Properties predicted by machine learning for possibly hypothetical materials.

According to ML-r2SCAN, a (10-14) slab of RhAgS2 in R-3m (from the bulk band edges) has an ionization potential of 5.57 eV.